Calculated results with some random noise added

Task: estimate the approximate DFT-HSE06 result for a vanadium-for-Si substitution next to a Si-site vacancy in 4H-silicon carbide (P6$_3$mc, hexagonal) (remark: vanadium_Si–v_Si(-4) may not be converged; vanadium_Si–v_Si can rearrange into a lower defect).
Answer: transition level above valence band (-3/-4) 2.68 eV

Task: estimate the approximate DFT-HSE06 result for the $\mathrm{V_{Si}}$–$\mathrm{V_{Si}}$ complex in diamond cubic silicon.
Answer: transition level above valence band (0/-1) 0.07 eV

Q: What does approximate DFT-r2SCAN give for diffusion of interstitial Na in cubic indium sesquioxide (In$_2$O$_3$) (Ia$\bar{3}$, cubic) (bixbyite, q = +1)?
A: The migration barrier (in all three dimensions) is 1.51 eV.

Q: What does approximate DFT-HSE06 give for the $\mathrm{Sc_{Hf}}$–$\mathrm{Y_{Hf}}$ complex in baddeleyite-type hafnium dioxide?
A: The binding energy (positive if they attract) (Sc_Hf(0) + Y_Hf(0) → Sc_Hf–Y_Hf(0)) is 1.23 eV.

Q: What does approximate DFT-HSE06 give for the $\mathrm{Cl_{O}}$–$\mathrm{Sn_{Zn}}$ complex in wurtzite zinc(II) oxide (P6$_3$mc, hexagonal)?
A: The transition level below conduction band (+3/+1) is 0.67 eV.

Task: estimate the approximate DFT-HSE06 result for a vacancy of Ca next to a vacancy of F in CaF2 (Fm-3m).
Answer: transition level above valence band (-1/-2) 8.56 eV

Task: estimate the approximate DFT-HSE06 result for the $\mathrm{F_{O}}$–$\mathrm{F_{i}}$ complex in monoclinic zirconium oxide (remark: F_O–F_i can rearrange into a lower defect).
Answer: transition level above valence band (0/-1) 5.41 eV

Task: estimate the approximate DFT-HSE06 result for the $\mathrm{N_{P}}$–$\mathrm{V_{Ga}}$ complex in zinc-blende gallium(III) phosphide (remark: N_P–v_Ga(+1) can rearrange into a lower defect; the host may rearrange around N_P–v_Ga(+1); N_P–v_Ga can rearrange into a lower defect; at or just beyond a band edge in HSE06).
Answer: transition level above valence band (+1/0) 0.12 eV

Q: What does approximate DFT-HSE06 give for the $\mathrm{P_{Si}}$–$\mathrm{V_{Hf}}$ complex in tetragonal hafnium orthosilicate (HfSiO$_4$) (I4$_1$/amd, tetragonal) (remark: the host may rearrange around P_Si–v_Hf(+2); the host may rearrange around P_Si–v_Hf(+1); P_Si–v_Hf can rearrange into a lower defect)?
A: The transition level above valence band (+2/+1) is 0.92 eV.

Q: What does approximate DFT-HSE06 give for the $\mathrm{Ge_{Al}}$–$\mathrm{O_{i}}$ complex in alpha-aluminium oxide (R$\bar{3}$c, rhombohedral)?
A: The transition level above valence band (+2/+1) is 1.45 eV.

Task: estimate the approximate DFT-HSE06 result for the $\mathrm{In_{Ga}}$–$\mathrm{V_{O}}$ complex in β-gallia (C2/m, monoclinic).
Answer: binding energy (positive if they attract) (In_Ga(0) + v_O(0) → In_Ga–v_O(0)) 0.19 eV

Task: estimate the approximate DFT-HSE06 result for Te on As's site next to a vacancy of Al in zinc-blende AlAs (F-43m) (remark: v_Al can rearrange into a lower defect).
Answer: binding energy (positive if they attract) (Te_As(+1) + v_Al(-3) → Te_As–v_Al(-2)) 2.01 eV